Estimates for ideal, clean interfaces

When a trigonal Ti₃O(101̄0)/trigonal CaSb₂O₆(112̄0) stack is calculated with estimated r2SCAN+rVV10 (remark: this method failed a lab check: work of separation), the work of separation is 4.84 J/m².
When the Y₂Si₂O₇(111) (thortveitite type)/Na(110) interface is calculated with estimated r2SCAN+rVV10 (remark: this method failed a lab check: a work of adhesion's change between two substrates), the work of separation is 0.68 J/m².
When a cubic FeRh(110)/monoclinic ZrSe₃(001) stack is calculated with estimated r2SCAN+rVV10 (remark: this method failed a lab check: work of separation), the work of separation is 1.89 J/m².
When a cubic TmMg(100)/cubic ZrN(100) stack is calculated with estimated r2SCAN+rVV10, the work of separation is 2.19 J/m².
We ran estimated r2SCAN+rVV10 on a tetragonal LaOF(100)/cubic Cu₃TaSe₄(110) stack and found that its work of separation is 0.92 J/m².
When I4/mcm CoSn2(100) on P3121 IrGe4(0001) is calculated with estimated r2SCAN+rVV10, the work of separation is 1.94 J/m².
When P21/m ZrTe3(10-1) on Pm-3m Rb3AuO(110) is calculated with estimated r2SCAN+rVV10 (remark: this method failed a lab check: work of separation), the work of separation is 0.7 J/m².
When an orthorhombic Cu₂SnTe₃(010)/monoclinic Ta₆S(100) stack is calculated with estimated r2SCAN+rVV10, the work of separation is 2.12 J/m².